Machine-learning estimates, not calculations

Crystal & Symmetry & Case & Functional & Result \\
\hline
HfO2 & Pca21 & Br(O) diffusing via V(O), q = +3, polar orthorhombic & ML-estimated r2SCAN & long-range migration barrier 1.81 eV \\
4H-SiC & - & 1NN complex of an extra Li atom between lattice sites with the H_i defect & ML-estimated HSE06 & binding energy (positive if they attract) (Fermi level at the valence band's top) 0.1 eV \\
θ-Al2O3 & C2/m & complex of a Ga_Al substitution and potassium in place of one aluminum atom & ML-predicted HSE06 & binding energy (positive if they attract) (Ga_Al(0) + K_Al(+2) → Ga_Al–K_Al(+2)) 0.01 eV \\